- Sr2CdBiSb [Cmc21]: ML-r2SCAN+rVV10 (remark: without LO-TO splitting) maximum zone-center phonon frequency (no LO-TO splitting) 166 cm-1
- Na4VO4(OH) [Pnma]: ML-r²SCAN (remark: without LO-TO splitting) maximum zone-center phonon frequency (no LO-TO splitting) 3471 cm-1
- Cd2SbI [R-3m, rhombohedral]: ML-r2SCAN+rVV10 (remark: without LO-TO splitting) maximum zone-center phonon frequency (no LO-TO splitting) 169 cm-1
- AgGaSe2 (silver gallium selenide) [I-42d, tetragonal]: ML-r2SCANh (remark: without LO-TO splitting) maximum zone-center phonon frequency (no LO-TO splitting) 253 cm-1
- RbSrNbS4 [Cmcm, orthorhombic]: ML-r2SCAN+rVV10 (remark: without LO-TO splitting) maximum zone-center phonon frequency (no LO-TO splitting) 477 cm-1
- Ca2WMoO6 [P2_1/c, monoclinic]: ML-r²SCAN (remark: without LO-TO splitting) maximum zone-center phonon frequency (no LO-TO splitting) 766 cm-1
- FeSbO4 (iron antimonate) [I-4m2, tetragonal]: ML-r2SCAN+U (remark: without LO-TO splitting) maximum zone-center phonon frequency (no LO-TO splitting) 769 cm-1
- Na3MnCo3BiSe8 [Cm, monoclinic]: ML-r2SCAN+rVV10 (remark: without LO-TO splitting) maximum zone-center phonon frequency (no LO-TO splitting) 259 cm-1
- RbKGeSeS2 [C2/m, monoclinic]: ML-r2SCAN+rVV10 (remark: without LO-TO splitting) maximum zone-center phonon frequency (no LO-TO splitting) 428 cm-1
- Sr2InSbO6 [I4/m, tetragonal]: ML-r2SCANh (remark: without LO-TO splitting) maximum zone-center phonon frequency (no LO-TO splitting) 771 cm-1
- MgMnS2 [Pnma]: ML-r2SCAN+rVV10 (remark: without LO-TO splitting) maximum zone-center phonon frequency (no LO-TO splitting) 381 cm-1
- Ho2NiPtO6 [P21/c]: ML-r2SCAN+U (remark: without LO-TO splitting) maximum zone-center phonon frequency (no LO-TO splitting) 650 cm-1